Neural-network predictions (not first-principles results):

Ni3Sn4/AlGaSb2 (001) | ML-DFT (r2SCAN) | interface energy per unit area: 0.71 J m-2
IrSi on GaAs(001) | ML-DFT (r2SCAN) | interface energy per unit area: 1.45 J m-2
CaBi2/Si (111) | ML-DFT (r2SCAN) | interface energy per unit area: 0.26 J m-2
CuS on H-terminated diamond(001) | ML-DFT (r2SCAN) | interface energy per unit area: 1.05 J m-2
NiP3 on Si(110) | ML-DFT (r2SCAN) | interface energy per unit area: 0.65 J m-2
HfH2 on 3C-SiC(110) | ML-DFT (r2SCAN) | interface energy per unit area: 2.19 J m-2
Co/α-Ga2O3 (0001) | ML-DFT (r2SCAN) | interface energy per unit area: 2.51 J m-2
TaV2/Ge (001) | ML-DFT (r2SCAN) | interface energy per unit area: 0.37 J m-2